Machine-learning estimates, not calculations

estimated r2SCAN+rVV10 predicts that P6/mmm ScB2(11-20) on P63/mmc Tb(10-11) has a work of separation of 3.09 J/m². estimated r2SCAN+rVV10 gives ZrIr3(100) (Pm-3m) with a Zr2Ni(211) (I4/mcm) overlayer a work of separation of 5.78 J/m². estimated r2SCAN+rVV10 gives nickel fluoride (110) (P42/mnm) with a Cu3Sn(100) (Pmmn) overlayer (remark: this method failed a lab check: work of separation) a work of separation of 0.65 J/m². estimated r2SCAN+rVV10 predicts that zinc selenide (110) (F-43m) with a LiPd(0001) (P-6m2) overlayer (remark: this method failed a lab check: work of separation) has a work of separation of 1.21 J/m². estimated r2SCAN+rVV10 gives P-4m2 Ga2AsP(100) [zincblende (110)] on R-3m KLaO2(10-14) a work of separation of 0.7 J/m². estimated r2SCAN+rVV10 gives niobium(110) (Im-3m) with a tantalum diboride (0001) (P6/mmm) overlayer a work of separation of 6.13 J/m². estimated r2SCAN+rVV10 gives zirconium dihydride (112) (I4/mmm) with a platinum(111) (Fm-3m) overlayer a work of separation of 3.84 J/m². estimated r2SCAN+rVV10 predicts that R-3m Bi(01-12) on Pbam Bi2Al4O9(010) (remark: this method failed a lab check: work of separation) has a work of separation of 0.25 J/m².